# Approximate values from a learned model for known or invented materials (not simulated directly)

Within ML-DFT-r2SCAN, amorphous W86B14 (remark: a learned potential made the glass) is found to have a ρ of 16.6 g/cm3.
melt-quenched amorphous Mo47W14B39 (at.%) was studied in ML-DFT-r2SCAN (remark: a learned potential made the glass), where its ρ equals 10.3 g/cm3.
glassy Al2O3–SiO2–P2O5 (46.9 mol% Al2O3, 46.2 mol% SiO2, 6.9 mol% P2O5) was studied in ML-r2SCAN+rVV10 (remark: a learned potential made the glass), where its ρ equals 2.7 g/cm3.
amorphous As41Ge39Se20 was studied in ML-r2SCAN+rVV10 (remark: a learned potential made the glass), where its ρ equals 4.9 g/cm3.
Within ML-DFT-r2SCAN, melt-quenched amorphous Fe61Cu22Co17 (at.%) (remark: a learned potential made the glass) is found to have a ρ of 8.1 g/cm3.
melt-quenched amorphous Co70Hf16Ni10Al4 (at.%) was studied in ML-DFT-r2SCAN (remark: a learned potential made the glass), where its ρ equals 10.2 g/cm3.
Within ML-r2SCAN+rVV10, amorphous Hf56Al44 oxynitride with 77% N (remark: a learned potential made the glass) is found to have a ρ of 7.6 g/cm3.
glassy Ge32Te27Se24S17 (at.%) was studied in ML-r2SCAN+rVV10 (remark: a learned potential made the glass), where its ρ equals 4.4 g/cm3.
amorphous S47Ge30Se23 was studied in ML-r2SCAN+rVV10 (remark: a learned potential made the glass), where its ρ equals 3.1 g/cm3.
glassy W48Ge28Sb24 (at.%) was studied in ML-r2SCAN+rVV10 (remark: a learned potential made the glass), where its ρ equals 11.5 g/cm3.
Within ML-r2SCAN+rVV10, glassy Si12As25Te63 (at.%) (remark: a learned potential made the glass) is found to have a ρ of 5.0 g/cm3.
glassy Al2O3–HfO2 (92.3 mol% Al2O3, 7.7 mol% HfO2) was studied in ML-r2SCAN+rVV10 (remark: a learned potential made the glass), where its ρ equals 3.5 g/cm3.
glassy HfO2–MgO–Al2O3–TiO2 (41.6 mol% HfO2, 33.5 mol% MgO, 15.6 mol% Al2O3, 9.2 mol% TiO2) was studied in ML-r2SCAN+rVV10 (remark: a learned potential made the glass), where its ρ equals 6.0 g/cm3.
glassy ZnO–In2O3–MgO (65.4 mol% ZnO, 23.5 mol% In2O3, 11.1 mol% MgO) was studied in ML-r2SCAN+rVV10 (remark: a learned potential made the glass), where its ρ equals 6.0 g/cm3.
glassy Zr0.53Sr0.38Si0.09O1.34N0.18 was studied in ML-r2SCAN+rVV10 (remark: a learned potential made the glass), where its ρ equals 4.8 g/cm3.
Within ML-r2SCAN+rVV10, glassy Zn32Te68 (at.%) (remark: a learned potential made the glass) is found to have a ρ of 5.5 g/cm3.
Within ML-r2SCAN+rVV10, glassy SnO2–ZnO–WO3 (53 mol% SnO2, 42 mol% ZnO, 5 mol% WO3) (remark: a learned potential made the glass) is found to have a ρ of 6.4 g/cm3.
glassy Ge22As7Se62S9 (at.%) was studied in ML-r2SCAN+rVV10 (remark: a learned potential made the glass), where its ρ equals 4.0 g/cm3.
amorphous Fe25Co51Zr24 was studied in ML-DFT-r2SCAN (remark: a learned potential made the glass), where its ρ equals 7.9 g/cm3.
glassy HfO2–ZrO2–SrO (63 mol% HfO2, 20 mol% ZrO2, 17 mol% SrO) was studied in ML-r2SCAN+rVV10 (remark: a learned potential made the glass), where its ρ equals 7.7 g/cm3.
Within ML-r2SCAN+rVV10, glassy Nb2O5–TiO2 (69.5 mol% Nb2O5, 30.5 mol% TiO2) (remark: a learned potential made the glass) is found to have a ρ of 4.2 g/cm3.
glassy Nb6Fe5B32P57 (at.%) was studied in ML-DFT-r2SCAN (remark: a learned potential made the glass), where its ρ equals 4.2 g/cm3.
glassy In2O3–MgO (81.8 mol% In2O3, 18.2 mol% MgO) was studied in ML-r2SCAN+rVV10 (remark: a learned potential made the glass), where its ρ equals 6.6 g/cm3.
Within ML-DFT-r2SCAN, glassy Fe37B63 (at.%) (remark: a learned potential made the glass) is found to have a ρ of 6.1 g/cm3.
amorphous Ta81Si19 oxide was studied in ML-r2SCAN+rVV10 (remark: a learned potential made the glass), where its ρ equals 6.5 g/cm3.
amorphous Sb31S69 was studied in ML-r2SCAN+rVV10 (remark: a learned potential made the glass), where its ρ equals 3.7 g/cm3.
glassy SiO2–Al2O3–MgO (67.9 mol% SiO2, 25.8 mol% Al2O3, 6.3 mol% MgO) was studied in ML-r2SCAN+rVV10 (remark: a learned potential made the glass), where its ρ equals 2.5 g/cm3.
glassy Si0.75Ba0.16B0.06Hf0.03O0.45N0.91 was studied in ML-r2SCAN+rVV10 (remark: a learned potential made the glass), where its ρ equals 3.6 g/cm3.
Within ML-r2SCAN+rVV10, glassy HfO2–SiO2–B2O3 (64.6 mol% HfO2, 31.2 mol% SiO2, 4.2 mol% B2O3) (remark: a learned potential made the glass) is found to have a ρ of 6.6 g/cm3.
glassy ZnO–PbO–ZrO2–Bi2O3 (40.4 mol% ZnO, 40.4 mol% PbO, 15.5 mol% ZrO2, 3.6 mol% Bi2O3) was studied in ML-r2SCAN+rVV10 (remark: a learned potential made the glass), where its ρ equals 7.1 g/cm3.
glassy Ga31In4Si16P49 (at.%) was studied in ML-r2SCAN+rVV10 (remark: a learned potential made the glass), where its ρ equals 4.1 g/cm3.
Within ML-r2SCAN+rVV10, amorphous W58B42 oxynitride with 50% N (remark: a learned potential made the glass) is found to have a ρ of 6.6 g/cm3.